Surrogate-model predictions

formula, method, remark, result
Pnma Nb2C(100) on P4/nmm BaHCl(001), ML-predicted r²SCAN+rVV10, this method failed a lab check: work of separation, interface separation energy 0.7 J/m²
hexagonal SrCuAs(0001) with a tetragonal CuAl2(110) overlayer, ML-predicted r²SCAN+rVV10, this method failed a lab check: work of separation, interface separation energy 1 J/m²
Na(110)/CoSi2(110) interface, ML-predicted r²SCAN+rVV10, "this method has passed no lab check, and failed one on pairs that react", work of interfacial separation per unit area 1.5 J/m²
L12 Ni3Si(110) with a monoclinic MoO2(100) overlayer, ML-predicted r²SCAN+rVV10, -, interface separation energy 2.3 J/m²
I41/a CaWO4(001) on R-3m RbNdO2(10-14), ML-predicted r²SCAN+rVV10, -, interface separation energy 0.9 J/m²
Sr(111) on B-ended MgB2(10−14) (aluminium diboride structure), ML-predicted r²SCAN+rVV10, "this method has passed no lab check, and failed one on pairs that react", work of interfacial separation per unit area 1.8 J/m²
tetragonal CoGa3(111) with a cubic AuZn(111) overlayer, ML-predicted r²SCAN+rVV10, -, interface separation energy 2.2 J/m²
trigonal Co2AlSi2(01-11) with a fcc Rh(100) overlayer, ML-predicted r²SCAN+rVV10, -, interface separation energy 5.2 J/m²
half-Heusler NdPdBi(100) with an orthorhombic Ba2ZnAs2(010) overlayer, ML-predicted r²SCAN+rVV10, -, interface separation energy 1.2 J/m²
hexagonal V2AlC(0001) with an orthorhombic Nb5B6(010) overlayer, ML-predicted r²SCAN+rVV10, -, interface separation energy 4.7 J/m²
MAX-phase Zr2InN(0001) with a delafossite PtCoO2(0001) overlayer, ML-predicted r²SCAN+rVV10, -, interface separation energy 7.1 J/m²
cubic MgAg(100) with a fcc Cu(110) overlayer, ML-predicted r²SCAN+rVV10, -, interface separation energy 2.5 J/m²
tetragonal BAsO4(100) with an orthorhombic Nb2B3(010) overlayer, ML-predicted r²SCAN+rVV10, this method failed a lab check: work of separation, interface separation energy 2.9 J/m²
P63/mmc Re(0001) on F-43m BeS(100), ML-predicted r²SCAN+rVV10, this method failed a lab check: work of separation, interface separation energy 2 J/m²
cubic YPd3(100) with a tetragonal TiAl(001) overlayer, ML-predicted r²SCAN+rVV10, -, interface separation energy 5.4 J/m²
cubic SrCl2(110) with a tetragonal Ba4As2O(001) overlayer, ML-predicted r²SCAN+rVV10, -, interface separation energy 0.4 J/m²
monoclinic ZnWO4(010) with a cubic CoGa(110) overlayer, ML-predicted r²SCAN+rVV10, this method failed a lab check: work of separation, interface separation energy 0.8 J/m²
cubic InAs(100) with a WC-type ZrTe(10-10) overlayer, ML-predicted r²SCAN+rVV10, this method failed a lab check: work of separation, interface separation energy 0.4 J/m²
Hf(0001)/Mo5Si3(101) interface, ML-predicted r²SCAN+rVV10, "this method has passed no lab check, and failed one on pairs that react", work of interfacial separation per unit area 4.5 J/m²
R-3m Bi(01-12) on Cmcm Pd3Te2(110), ML-predicted r²SCAN+rVV10, -, interface separation energy 1.3 J/m²
hcp Tl(10-10) with a hexagonal Pt2Si3(0001) overlayer, ML-predicted r²SCAN+rVV10, -, interface separation energy 1.4 J/m²
L21 Co2FeAl(100) with a tetragonal Ta2Ni(211) overlayer, ML-predicted r²SCAN+rVV10, -, interface separation energy 5.5 J/m²
A15 Cr3Si(111) with a cubic YH2(111) overlayer, ML-predicted r²SCAN+rVV10, -, interface separation energy 3.2 J/m²
orthorhombic PtGe(101) with a tetragonal Ta3B2(111) overlayer, ML-predicted r²SCAN+rVV10, -, interface separation energy 3.9 J/m²
orthorhombic Ta3N5(110) with a tetragonal CoPt(001) overlayer, ML-predicted r²SCAN+rVV10, this method failed a lab check: work of separation, interface separation energy 2.5 J/m²
P4/mbm V3B2(100) on R-3m Pt2Te3(0001), ML-predicted r²SCAN+rVV10, -, interface separation energy 1.9 J/m²
I41md NbAs(001) on Fm-3m SrO(100), ML-predicted r²SCAN+rVV10, this method failed a lab check: work of separation, interface separation energy 1.3 J/m²
Pb(001)/Y2Si2O7(110) interface, ML-predicted r²SCAN+rVV10, this method failed a lab check: a work of adhesion's change between two substrates, work of interfacial separation per unit area 0.5 J/m²
cubic Ba3SnO(111) with a cubic TmAu(111) overlayer, ML-predicted r²SCAN+rVV10, -, interface separation energy 1.7 J/m²
hexagonal Ti2GaC(0001) with an anti-ThCr2Si2-type Gd2BiO2(101) overlayer, ML-predicted r²SCAN+rVV10, -, interface separation energy 2.9 J/m²
Ca(111)/V-terminated V3Si(001) interface, ML-predicted r²SCAN+rVV10, "this method has passed no lab check, and failed one on pairs that react", work of interfacial separation per unit area 2.1 J/m²
P-6m2 WC(10-11) on P42/mnm GeO2(110), ML-predicted r²SCAN+rVV10, this method failed a lab check: work of separation, interface separation energy 2.1 J/m²